Rough figures, taken from calculations and perturbed at random

Formula & Symmetry & System & Method & Remark & Result \\
\hline
4H-SiC & - & Mg-on-Si substitution and the B_Si substitutional defect side by side & approximate HSE06 & B_Si–Mg_Si can rearrange into a lower defect & complex binding energy, B_Si(-1) + Mg_Si(-1) → B_Si–Mg_Si(-2) -0.09 eV \\
wurtzite GaN & P63mc & B atom occupying a Ga site next to Zn substituting for Ga & approximate HSE06 & - & complex binding energy for total charge 0 0.37 eV \\
polar orthorhombic HfO2 & - & nearest-neighbor pair of a H interstitial and C substituting for O & approximate HSE06 & - & fixed-charge binding energy for C_O(0) + H_i(+1) → C_O–H_i(+1) 1.62 eV \\
alpha-Al2O3 & R-3c & Ca atom occupying an Al site paired with a Zr_Al substitution & approximate HSE06 & - & binding energy in the neutral charge state 5.82 eV \\